Crystal & Symmetry & Functional & Mean atomic volume [Å³ per atom] \\
\hline
Ta2Rh3Pd4 & C2/m, #12 & ML-r2SCAN & 15 \\